a-Bi0.42Al0.38Hf0.2Ox by ML-r2SCAN+rVV10 (remark: a learned potential made the glass) => gravimetric density 7.2 g/cm³
a-P0.6Zr0.28Si0.12Ox by ML-r2SCAN+rVV10 (remark: a learned potential made the glass) => gravimetric density 3.1 g/cm³
a-Al0.72Si0.16B0.12Ox by ML-r2SCAN+rVV10 (remark: a learned potential made the glass) => gravimetric density 2.9 g/cm³
amorphous Co61B26Fe13 by ML-r2SCAN (remark: a learned potential made the glass) => gravimetric density 8.0 g/cm³
a-Ni–Te–Se (5 at.% Ni, 81 at.% Te and 14 at.% Se) by ML-r2SCAN+rVV10 (remark: a learned potential made the glass) => gravimetric density 5.6 g/cm³
amorphous Co48Nb15Si25Ta12 by ML-r2SCAN (remark: a learned potential made the glass) => gravimetric density 9.2 g/cm³
a-W0.58La0.33Ta0.09Ox by ML-r2SCAN+rVV10 (remark: a learned potential made the glass) => gravimetric density 6.2 g/cm³
a-Ge–Sb–Te (25 at.% Ge, 29 at.% Sb and 46 at.% Te) by ML-r2SCAN+rVV10 (remark: a learned potential made the glass) => gravimetric density 5.7 g/cm³
amorphous Hf75Ca25 oxynitride with 16% N by ML-r2SCAN+rVV10 (remark: a learned potential made the glass) => gravimetric density 8.1 g/cm³
a-Nb–In–Te (52 at.% Nb, 8 at.% In and 40 at.% Te) by ML-r2SCAN+rVV10 (remark: a learned potential made the glass) => gravimetric density 6.9 g/cm³
amorphous Al91B9 oxide by ML-r2SCAN+rVV10 (remark: a learned potential made the glass) => gravimetric density 3.1 g/cm³
a-Sr–Sb–S (26 at.% Sr, 41 at.% Sb and 33 at.% S) by ML-r2SCAN+rVV10 (remark: a learned potential made the glass) => gravimetric density 4.8 g/cm³
a-SiPLaOx (Si:P:La = 87:7:6) by ML-r2SCAN+rVV10 (remark: a learned potential made the glass) => gravimetric density 2.5 g/cm³
a-As–Te–Se (36 at.% As, 13 at.% Te and 51 at.% Se) by ML-r2SCAN+rVV10 (remark: a learned potential made the glass) => gravimetric density 4.6 g/cm³
a-Ag–Sn–Se (18 at.% Ag, 6 at.% Sn and 76 at.% Se) by ML-r2SCAN+rVV10 (remark: a learned potential made the glass) => gravimetric density 5.5 g/cm³
a-Sn0.47Al0.28Ti0.25Ox by ML-r2SCAN+rVV10 (remark: a learned potential made the glass) => gravimetric density 5.2 g/cm³
a-Ge–Te–S (56 at.% Ge, 17 at.% Te and 27 at.% S) by ML-r2SCAN+rVV10 (remark: a learned potential made the glass) => gravimetric density 4.6 g/cm³
a-Ge0.4Ti0.28Ta0.22La0.1Ox by ML-r2SCAN+rVV10 (remark: a learned potential made the glass) => gravimetric density 5.2 g/cm³
a-AlZrCaOx (Al:Zr:Ca = 78:16:6) by ML-r2SCAN+rVV10 (remark: a learned potential made the glass) => gravimetric density 3.6 g/cm³
a-HfTaOx (Hf:Ta = 77:23) by ML-r2SCAN+rVV10 (remark: a learned potential made the glass) => gravimetric density 9.2 g/cm³
amorphous Sn46Zn28Ga26 oxide by ML-r2SCAN+rVV10 (remark: a learned potential made the glass) => gravimetric density 6.1 g/cm³
amorphous N56Sc44 oxide by ML-r2SCAN+rVV10 (remark: a learned potential made the glass) => gravimetric density 3.6 g/cm³
a-Ge–As–Te (32 at.% Ge, 46 at.% As and 22 at.% Te) by ML-r2SCAN+rVV10 (remark: a learned potential made the glass) => gravimetric density 5.2 g/cm³
a-Hf-La-O-N (cation ratio Hf:La = 58:42, N/(N+O) = 0.13) by ML-r2SCAN+rVV10 (remark: a learned potential made the glass) => gravimetric density 8.0 g/cm³
a-Si0.42La0.24Y0.22Al0.12Ox by ML-r2SCAN+rVV10 (remark: a learned potential made the glass) => gravimetric density 4.2 g/cm³
a-HfTaOx (Hf:Ta = 79:21) by ML-r2SCAN+rVV10 (remark: a learned potential made the glass) => gravimetric density 9.2 g/cm³
a-Sn0.36In0.35Ge0.29Ox by ML-r2SCAN+rVV10 (remark: a learned potential made the glass) => gravimetric density 6.1 g/cm³
amorphous Hf–Al–Ta–P alloy (43 at.% Hf, 14 at.% Al, 6 at.% Ta and 37 at.% P) by ML-r2SCAN (remark: a learned potential made the glass) => gravimetric density 9.8 g/cm³
a-In–Ge–Te–S (30 at.% In, 32 at.% Ge, 20 at.% Te and 18 at.% S) by ML-r2SCAN+rVV10 (remark: a learned potential made the glass) => gravimetric density 5.4 g/cm³
amorphous Zr50Co34Zn9Hf7 oxide by ML-r2SCAN+rVV10 (remark: a learned potential made the glass) => gravimetric density 5.9 g/cm³
a-TaYOx (Ta:Y = 87:13) by ML-r2SCAN+rVV10 (remark: a learned potential made the glass) => gravimetric density 7.4 g/cm³
amorphous Hf76C13Ti11 oxide by ML-r2SCAN+rVV10 (remark: a learned potential made the glass) => gravimetric density 8.2 g/cm³